rhombohedral MgNa<sub>2</sub>Rb<sub>2</sub>P<sub>2</sub> (R-3m) was studied in ML-r²SCAN+rVV10, where its effective mass of holes equals 2.30 m₀.

Within ML-r2SCAN meta-GGA, the (111) surface of LiRhZnGe (F-43m) is found to have a N adsorption energy (r2SCAN) of 0.61 eV.

Within ML-r²SCAN+U, rhombohedral IrFe<sub>2</sub>MnO<sub>6</sub> (R3) is found to have a predicted E<sub>gap</sub> of 0.13 eV.

orthorhombic VO<sub>2</sub>F (Cmcm) was studied in ML-r²SCAN+rVV10, where its effective mass of holes equals 2.47 m₀.